Machine-learning estimates for materials that may not exist (not simulated directly):

non-crystalline Si-B-Al-Mg-O-N (cation ratio Si:B:Al:Mg = 63:20:11:6, N/(N+O) = 0.2) by ML-r2SCAN+rVV10 (remark: a learned potential made the glass) → E_form -2.47 eV per atom
amorphous Sc51Ta44Co5 oxide by ML-r2SCAN+rVV10 (remark: a learned potential made the glass) → E_form -3.38 eV per atom
amorphous Si75Al16N9 oxide by ML-r2SCAN+rVV10 (remark: a learned potential made the glass) → E_form -2.89 eV per atom
amorphous Ge14In2Te84 by ML-r2SCAN+rVV10 (remark: a learned potential made the glass) → E_form 0.08 eV per atom
amorphous Sb83In17 oxide by ML-r2SCAN+rVV10 (remark: a learned potential made the glass) → E_form -1.51 eV per atom
non-crystalline Ge–As–Se–S (34 at.% Ge, 18 at.% As, 29 at.% Se and 19 at.% S) by ML-r2SCAN+rVV10 (remark: a learned potential made the glass) → E_form -0.12 eV per atom
non-crystalline Y–Fe–Zr–P (19 at.% Y, 13 at.% Fe, 4 at.% Zr and 64 at.% P) by ML-DFT (r2SCAN) (remark: a learned potential made the glass) → E_form -0.78 eV per atom
non-crystalline In–Ge–Te–S (23 at.% In, 27 at.% Ge, 44 at.% Te and 6 at.% S) by ML-r2SCAN+rVV10 (remark: a learned potential made the glass) → E_form -0.14 eV per atom
non-crystalline SnZnMgOx (Sn:Zn:Mg = 79:17:4) by ML-r2SCAN+rVV10 (remark: a learned potential made the glass) → E_form -1.75 eV per atom
non-crystalline Si-Zr-O-N (cation ratio Si:Zr = 70:30, N/(N+O) = 0.19) by ML-r2SCAN+rVV10 (remark: a learned potential made the glass) → E_form -2.73 eV per atom
non-crystalline Ba0.36Ge0.35Ti0.24Nb0.05Ox by ML-r2SCAN+rVV10 (remark: a learned potential made the glass) → E_form -2.75 eV per atom
non-crystalline SiZnAlOx (Si:Zn:Al = 81:10:9) by ML-r2SCAN+rVV10 (remark: a learned potential made the glass) → E_form -2.87 eV per atom
amorphous Si78Ge14Zr8 oxide by ML-r2SCAN+rVV10 (remark: a learned potential made the glass) → E_form -2.84 eV per atom
a-Ti–Ba–Cu (57 at.% Ti, 35 at.% Ba and 8 at.% Cu) by ML-DFT (r2SCAN) (remark: a learned potential made the glass) → E_form 0.17 eV per atom
non-crystalline Ge–Sb–Te–S (21 at.% Ge, 20 at.% Sb, 22 at.% Te and 37 at.% S) by ML-r2SCAN+rVV10 (remark: a learned potential made the glass) → E_form -0.12 eV per atom
non-crystalline Hf0.58Ti0.21Si0.12Ta0.09Ox by ML-r2SCAN+rVV10 (remark: a learned potential made the glass) → E_form -3.48 eV per atom